This document contains no calculations or measurements, only machine-learned estimates of what each named method would give. Some random noise has been added.

For the segregation energy per dopant atom of substitutional As at the boundary between Si (110) and a film of Zr3Cu4Si2 (remark: an idealized interface), ML-estimated DFT (r2SCAN) yields -1.1 eV.
Density functional theory with ML-estimated DFT (r2SCAN) puts the segregation energy (minimum dopant energy over interface sites minus its energy within the semiconductor) for an interface between alpha-FeSi2 and Ge (001) containing C substituting for Ge (remark: an idealized interface) at -1.2 eV.
ML-estimated DFT (r2SCAN) minimum segregation energy (interface minus semiconductor interior, at the most favourable site) for one B atom in an interstitial position at the boundary between SiGe (001) and a film of Mg (remark: an idealized interface): -3.6 eV.
Within the ML-estimated DFT (r2SCAN) approximation, the bulk-to-interface transfer energy (dopant energy at the best interface site minus that in the semiconductor) for the Bi-on-Si substitution at the Si (111) face beneath a layer of Ti3Ga (remark: an idealized interface) takes the value about -1.7 eV.
ML-estimated DFT (r2SCAN) solute segregation energy (energy with the dopant at its preferred interface site less that with it in the semiconductor) for the Mg-on-Si substitution located at the Si (001)/PtSn2 boundary (remark: an idealized interface): about -3.7 eV.
For the Nb_i defect at the buried interface of HfGe-covered Si (001) (remark: an idealized interface), the minimum segregation energy (interface minus semiconductor interior, at the most favourable site) expected from ML-estimated DFT (r2SCAN) is -3.4 eV.
Density functional theory with ML-estimated DFT (r2SCAN) puts the segregation energy (minimum dopant energy over interface sites minus its energy within the semiconductor) for a single Ta interstitial placed at the Er (hcp)-on-Si (001) interface (remark: an idealized interface) at -1.8 eV.
The short answer is that the ML-estimated DFT (r2SCAN) bulk-to-interface transfer energy (dopant energy at the best interface site minus that in the semiconductor) for Zn at an interstitial site at the SiGe (001) face beneath a layer of Y3Si5 (remark: an idealized interface) is -2.6 eV.
Turning to Te occupying one Si site at the plane of contact between Co (hcp) and Si (001) (remark: an idealized interface), the ML-estimated DFT (r2SCAN) energy of segregation (dopant at the optimal interface site minus dopant in the semiconductor) amounts to -1.47 eV.
The ML-estimated DFT (r2SCAN) value of the segregation energy per atom (most stable interface position minus a position inside the semiconductor) for interstitial Cr at the Sc/Si (001) interface (remark: an idealized interface) is about -2.03 eV.
ML-estimated DFT (r2SCAN) | the Al_i defect in the interfacial region of LaS (relaxed from COD 1539531)/Ge (001) (remark: an idealized interface) | segregation energy (final minus initial energy as the dopant leaves the semiconductor interior for the best interface site) | -2.1 eV
The table lists the ML-estimated DFT (r2SCAN) interface segregation energy for an extra W atom between lattice sites sitting between the Mg film and the Si (110) surface (remark: an idealized interface) as -1.41 eV.
The table lists the ML-estimated DFT (r2SCAN) interface segregation energy for Be occupying one Ge site at the Ge (110) face beneath a layer of Hf2Au (remark: an idealized interface) as -0.84 eV.
This section concerns a single Fe interstitial at the interface between VGe2 and Ge (110) (remark: an idealized interface), whose bulk-to-interface segregation energy in ML-estimated DFT (r2SCAN) is -2.9 eV.
The minimum segregation energy (interface minus semiconductor interior, at the most favourable site) for the Ca5Ge3/Si (110) heterointerface hosting a single Al atom replacing Si (remark: an idealized interface), according to ML-estimated DFT (r2SCAN), is -0.87 eV.
